Values estimated by a neural network (not first-principles results):

[ML-r2SCAN] BiHgSb in Cm, monoclinic: shear modulus μ = 11.0 GPa
[ML-r2SCANh] As₇Ga₃₂NP₂₄ in P4̄3m, cubic: estimated E_gap = 1.79 eV